| Formula | Symmetry | System | Theory | Remark | Result |
|---|---|---|---|---|---|
| amorphous Al83Ge17 oxide | - | - | ML-r2SCAN with HSE06's shift | a learned potential made the glass; this method failed a lab check | predicted Tauc gap energy ET 4.87 eV |
| sodium selenide | Pnma, No. 62 | - | ML-r2SCAN+rVV10 | - | ΔHf -1.23 eV per atom |
| melt-quenched amorphous 83.1HfO₂–14.4ZrO₂–2.6B₂O₃ (mol%) | - | - | ML-r2SCAN with HSE06's shift | a learned potential made the glass; this method failed a lab check | predicted Tauc gap energy ET 5.36 eV |
| melt-quenched amorphous Si₀.₅₃Al₀.₂₄Sr₀.₂₃O₁.₄₆N₀.₁₂₇ | - | - | ML-HSE06 | a learned potential made the glass | predicted band gap Eg including band-tail states 4.79 eV |
| CsSi | P-43n | - | ML-r2SCAN | - | K0 14.0 GPa |
| hexagonal V₂AlC(0001) on a cubic NiAl(110) substrate | - | - | ML-r2SCAN+rVV10 | this method failed a lab check | interface separation energy 4.51 J/m² |
| Fr₂NaEuTlF₈ | Fm-3m, No. 225 | - | ML-HSE06 | - | predicted electronic band gap 0.28 eV |
| BaSrRhTaO6 | F-43m | (110) surface | ML-r2SCAN | - | valence band maximum below the vacuum level 5.10 eV |